Neural-network predictions

crystal  space group  theory  static dielectric constant ε0
tetragonal Cu6 Ga3 Gd2 Mo2 O19  I4₁/a, no. 88  ML-PBEsol+U  25.9
stannite Cu₂CoSiS₄  -  ML-r2SCAN and PBEsol+U  11.2